Estimates for ideal, clean interfaces

Task: estimate the ML-predicted r²SCAN+rVV10 result for CuAu(101)/lithium niobate-type LiTaO3(10−10) (remark: this method failed a lab check: a work of adhesion's change between two substrates).
Answer: work of separation 0.8 J/m²